Approximate values from a learned model for real and hypothetical materials

Calculations on amorphous Ga66Mg27Al7 oxide with ML-r2SCAN (remark: a learned potential made the glass) yield a ΔE_form of -2.44 eV atom⁻¹.
Calculations on amorphous S72Sc28 oxynitride with 22% N with ML-r2SCAN (remark: a learned potential made the glass) yield a ΔE_form of -2.16 eV atom⁻¹.
With ML-r²SCAN+D3, we obtain for glassy As52S16Sb7Se25 (remark: a learned potential made the glass) a ΔE_form of 0.00 eV atom⁻¹.
Calculations on amorphous Si87Ti9Mg4 oxynitride with 39% N with ML-r2SCAN (remark: a learned potential made the glass) yield a ΔE_form of -2.12 eV atom⁻¹.
Calculations on glassy Al0.56Si0.37Ti0.07O1.72 with ML-r2SCAN (remark: a learned potential made the glass) yield a ΔE_form of -3.04 eV atom⁻¹.
Calculations on a-SiO2–SrO–Ta2O5 (86.7 mol% SiO2, 11.2 mol% SrO, 2 mol% Ta2O5) with ML-r2SCAN (remark: a learned potential made the glass) yield a ΔE_form of -2.97 eV atom⁻¹.
With ML-r2SCAN, we obtain for amorphous Sb93Y7 oxynitride with 14% N (remark: a learned potential made the glass) a ΔE_form of -1.60 eV atom⁻¹.
With ML-r2SCAN, we obtain for glassy Si0.7Y0.3O1.85 (remark: a learned potential made the glass) a ΔE_form of -3.17 eV atom⁻¹.
With ML-r2SCAN, we obtain for amorphous Sr63Si29Mg8 oxide (remark: a learned potential made the glass) a ΔE_form of -3.14 eV atom⁻¹.
Calculations on glassy As13Ge14Se44Te29 with ML-r²SCAN+D3 (remark: a learned potential made the glass) yield a ΔE_form of -0.03 eV atom⁻¹.
With ML-r2SCAN, we obtain for glassy SiAlScOxNy (Si:Al:Sc = 78:12:10, O:N = 91:9) (remark: a learned potential made the glass) a ΔE_form of -2.80 eV atom⁻¹.
Calculations on amorphous As73Ta27 oxide with ML-r2SCAN (remark: a learned potential made the glass) yield a ΔE_form of -2.15 eV atom⁻¹.
Calculations on amorphous As52Zn48 oxynitride with 26% N with ML-r2SCAN (remark: a learned potential made the glass) yield a ΔE_form of -1.51 eV atom⁻¹.
With ML-r2SCAN, we obtain for glassy Si0.62Ti0.23Ta0.15O2.075 (remark: a learned potential made the glass) a ΔE_form of -2.94 eV atom⁻¹.
Calculations on glassy As17Ga31Se52 with ML-r²SCAN+D3 (remark: a learned potential made the glass) yield a ΔE_form of -0.43 eV atom⁻¹.
With ML-r2SCAN, we obtain for glassy Mg0.54Sc0.33Si0.08Ti0.05O1.295 (remark: a learned potential made the glass) a ΔE_form of -3.13 eV atom⁻¹.
With ML-r²SCAN+D3, we obtain for glassy Se87Si13 (remark: a learned potential made the glass) a ΔE_form of -0.09 eV atom⁻¹.
Calculations on glassy Ge25S36Sb9Se30 with ML-r²SCAN+D3 (remark: a learned potential made the glass) yield a ΔE_form of -0.22 eV atom⁻¹.
Calculations on glassy As24S76 with ML-r²SCAN+D3 (remark: a learned potential made the glass) yield a ΔE_form of 0.00 eV atom⁻¹.
Calculations on amorphous Si69Sc31 oxide with ML-r2SCAN (remark: a learned potential made the glass) yield a ΔE_form of -3.12 eV atom⁻¹.
Calculations on amorphous Ge35Si14Se45S6 with ML-r²SCAN+D3 (remark: a learned potential made the glass) yield a ΔE_form of -0.19 eV atom⁻¹.
Calculations on glassy Al0.52Si0.39Y0.09O1.695 with ML-r2SCAN (remark: a learned potential made the glass) yield a ΔE_form of -3.10 eV atom⁻¹.
With ML-r2SCAN, we obtain for glassy Al0.45Ga0.28Ti0.27O1.635 (remark: a learned potential made the glass) a ΔE_form of -2.87 eV atom⁻¹.
With ML-r2SCAN, we obtain for glassy Si0.78Ta0.22O2.11 (remark: a learned potential made the glass) a ΔE_form of -2.93 eV atom⁻¹.
With ML-r2SCAN, we obtain for glassy Sc0.4Si0.31Y0.29O1.655 (remark: a learned potential made the glass) a ΔE_form of -3.47 eV atom⁻¹.
With ML-r²SCAN+D3, we obtain for glassy As7Si22Te71 (remark: a learned potential made the glass) a ΔE_form of 0.06 eV atom⁻¹.
Calculations on glassy Ge17Sb12Se52Te19 with ML-r²SCAN+D3 (remark: a learned potential made the glass) yield a ΔE_form of -0.11 eV atom⁻¹.
With ML-r²SCAN+D3, we obtain for amorphous As16In10Ge10Se48S16 (remark: a learned potential made the glass) a ΔE_form of -0.23 eV atom⁻¹.
With ML-r²SCAN+D3, we obtain for glassy Ge35S59Te6 (remark: a learned potential made the glass) a ΔE_form of -0.24 eV atom⁻¹.
Calculations on glassy Sb23Se28Te49 with ML-r²SCAN+D3 (remark: a learned potential made the glass) yield a ΔE_form of -0.01 eV atom⁻¹.
With ML-r2SCAN, we obtain for glassy SiAlTiOxNy (Si:Al:Ti = 62:31:7, O:N = 94:6) (remark: a learned potential made the glass) a ΔE_form of -2.84 eV atom⁻¹.
Calculations on glassy Ge14Se67Si19 with ML-r²SCAN+D3 (remark: a learned potential made the glass) yield a ΔE_form of -0.29 eV atom⁻¹.